Output of a DFT surrogate:

compound & space group & system & theory & ionisation energy [eV] \\
\hline
Ga$_{24}$SnSi$_5$O$_{48}$ & No. 10 & (101)-oriented surface & ML-DFT-r2SCAN & 8.10 \\
Li$_3$YP$_2$ & No. 164 & (10$\bar{1}$1)-oriented surface & ML-DFT-r2SCAN & 3.41 \\
Cs$_2$Mg$_3$SnAs$_4$ & No. 8 & (010)-oriented surface & ML-r2SCAN+rVV10 & 3.54 \\
RaPb$_5$S$_6$ & No. 12 & (110)-oriented surface & ML-r2SCAN+rVV10 & 4.53 \\
Rb$_2$VS$_3$ & No. 63 & (111)-oriented surface & ML-DFT-r2SCAN & 3.49 \\
BaY$_2$ZnO$_5$ & No. 140 & (102)-oriented surface & ML-DFT-r2SCAN & 4.61 \\
AgSbP$_2$Te$_6$ & No. 2 & (100)-oriented surface & ML-r2SCAN+rVV10 & 4.99 \\
KLiBi2Te4 & R-3m & (01-18) surface & ML-r2SCAN+rVV10 & 4.87 \\
ZnSbAsO$_6$ & No. 163 & (0001)-oriented surface & ML-DFT-r2SCAN & 7.99 \\
calcium telluride (CaTe) & No. 225 & (100)-oriented surface & ML-r2SCAN+rVV10 & 4.89 \\
RaCu$_2$O$_3$ & No. 65 & (010)-oriented surface & ML-r2SCAN+U & 2.87 \\
ZnGa$_2$SiAs$_4$ & No. 82 & (101)-oriented surface & ML-DFT-r2SCAN & 5.10 \\
LaTiTaO$_6$ & No. 33 & (210)-oriented surface & ML-DFT-r2SCAN & 6.53 \\
Sr$_2$ZrO$_4$ & No. 61 & (001)-oriented surface & ML-DFT-r2SCAN & 4.28 \\
C$_{17}$H$_{15}$NO$_4$ & No. 1 & (100)-oriented surface & ML-r2SCAN+rVV10 & 5.38 \\
Ba$_3$SiS$_5$ & No. 62 & (101)-oriented surface & ML-DFT-r2SCAN & 4.26 \\